Estimates, from a fitted model

ML-estimated Debye θ [K]
Ir2SmC2 | 300
SnMg2Sb2 | 226
MgFe2 | 409
Mn0.39Fe0.61NiGe | 347
Na0.2Ca0.8Cu3Ru4O12 | 518
Ba3RhC3O3 | 233
Al2Ba2Cr7Mn2O22Sn2 | 501
AsC6 | 553